# Neural-network predictions

- MgP2 [Pna21], O on P's site: an ML model of the study of a defect (r2SCAN, against HSE06's band edges) (remark: further charges may be stable) ΔEf of the defect at midgap under optimal growth conditions for its formation 2.9 eV
- monoclinic Sr2NdAtO6 [P21/c]: ML-r²SCAN bulk modulus B 112 GPa